Calculated results with some random noise added

Task: estimate the approximate HSE06 result for fluorine migration by the vacancy mechanism in BN (space group F-43m) (zinc-blende, on N's site, paired with a vacancy of N, charge +3) (remark: The guest and the vacancy have formal charges of one sign, so they may repel, and be kept together only by the definition).
Answer: migration enthalpy (in all three dimensions) 5.91 eV

Q: What does approximate HSE06 give for Hf at a Si site next to substitutional P on the Si sublattice in α-quartz SiO2 (remark: Hf_Si–P_Si(-1) has rearranged away from the named sites; the host may rearrange around Hf_Si–P_Si(-1))?
A: The binding energy (attraction positive) for Hf_Si(0) + P_Si(-1) → Hf_Si–P_Si(-1) is 1.19 eV.

Q: What does approximate HSE06 give for a carbon interstitial beside substitutional boron on the carbon sublattice in 4H-SiC (remark: B_C–C_i(+2) has rearranged away from the named sites)?
A: The binding energy (positive if they attract) (B_C(0) + C_i(+2) → B_C–C_i(+2)) is 4.36 eV.

Q: What does approximate r2SCAN give for interstitial Ge atoms carrying total charge 0 in zinc-blende GaAs?
A: The energy barrier for diffusion (excluding formation) (in all three dimensions) is 0.98 eV.

Task: estimate the approximate HSE06 result for Si occupying one Ga site adjacent to the Te-on-P substitution in zinc-blende GaP.
Answer: +2/0 thermodynamic level (from VBM) 1.3 eV

Task: estimate the approximate HSE06 result for the F_O substitutional defect as a nearest neighbour of N substituting for O in HfZrO4 (space group Pc) (an ordered alloy).
Answer: ε(+2/0) above the valence band maximum 1.77 eV

Task: estimate the approximate r2SCAN result for interstitial La atoms carrying total charge +3 in anatase TiO2.
Answer: rate-limiting migration barrier (within the (0 0 1) plane) 1.29 eV

Task: estimate the approximate HSE06 result for a Ge vacancy beside F on the O site in quartz-type GeO2 (remark: F_O–v_Ge(+1) can rearrange into a lower defect; F_O–v_Ge can rearrange into a lower defect).
Answer: energy of the +1/0 transition below the conduction band bottom 2.57 eV

Q: What does approximate HSE06 give for the first-neighbour pair formed by the Nb_Hf substitutional defect and the O_i defect in monoclinic HfO2 (space group P21/c) (remark: Nb_Hf–O_i(+1) is lower with its parts further apart)?
A: The association energy for Nb_Hf(+1) + O_i(0) → Nb_Hf–O_i(+1) is -0.32 eV.

Q: What does approximate HSE06 give for B on Si's site next to interstitial F in SiGe, ordered as zinc blende (the real alloy is random) (remark: B_Si–F_i(0) can rearrange into a lower defect; B_Si–F_i can rearrange into a lower defect; B_Si(-1) can rearrange into a lower defect; F_i(+1) can rearrange into a lower defect; F_i can rearrange into a lower defect)?
A: The complex binding energy with E_F at the valence band's top is 0.56 eV.

Task: estimate the approximate HSE06 result for a vacancy on the O sublattice directly beside N on the O sublattice in θ-Al2O3 (space group C2/m).
Answer: complex binding energy for total charge +1 1.76 eV

Task: estimate the approximate HSE06 result for an empty O lattice site next to La at a site normally held by Zr in monoclinic ZrO2 (space group P21/c).
Answer: pair binding energy (La_Zr(-1) + v_O(+1) → La_Zr–v_O(0)) 0.68 eV

Q: What does approximate HSE06 give for the nearest-neighbour configuration of the La vacancy and substitutional Sr on the La site in hexagonal La2O3 (remark: the host may rearrange around Sr_La–v_La(0); the host may rearrange around v_La(0))?
A: The complex binding energy for total charge 0 is 1.21 eV.

Task: estimate the approximate HSE06 result for a complex of a single H interstitial and a vacancy left by a missing O atom at nearest-neighbour separation in Si2N2O (space group Cmc21) (remark: the atom fills the vacancy).
Answer: neutral-state association energy 1.41 eV

Q: What does approximate HSE06 give for Te at an As site next to a vacancy on the As site in zinc-blende AlAs (remark: Te_As–v_As can rearrange into a lower defect)?
A: The binding energy for Te_As(+1) + v_As(+1) → Te_As–v_As(+2) is -0.47 eV.

Task: estimate the approximate HSE06 result for a complex of N on the Si site and interstitial O in diamond cubic Si (space group Fd-3m).
Answer: 0/-1 thermodynamic level (from VBM) 1.04 eV